Rough figures, taken from calculations and perturbed at random.

Note that the approximate r2SCAN+rVV10 work of separation for rock salt-structured NaCl(110) with a Rh(001) overlayer (remark: this method failed a lab check: a work of adhesion's change between two substrates) is 0.9 J/m^2.
Applied to the In<sub>0.375</sub>Al<sub>0.625</sub>Sb–In<sub>0.75</sub>Ga<sub>0.25</sub>As heterointerface, coherently strained to (001)-oriented GaSb, approximate HSE06+SOC gives the VBM of In<sub>0.375</sub>Al<sub>0.625</sub>Sb relative to In<sub>0.75</sub>Ga<sub>0.25</sub>As as about 0.5 eV.
With approximate r2SCAN meta-GGA, the highest transition state energy for dopant hopping for migration of the Zn<sub>Al</sub>–V<sub>Al</sub> pair in AlAs (charge state -4) (remark: The guest and the vacancy have formal charges of one sign, so they may repel, and be kept together only by the definition) is about 1.93 eV.
Within approximate r2SCAN (VASP, unrelaxed, k points: 2), the bulk-to-site segregation energy for Ga_Ge in the amorphous layer of the a-Ti<sub>0.50</sub>(Si,Ge)0.50/Si<sub>0.5</sub>Ge<sub>0.5</sub> contact (sample 13, site 1, neighbors: 5 Ti + 1 Ge) comes to about -0.67 eV.
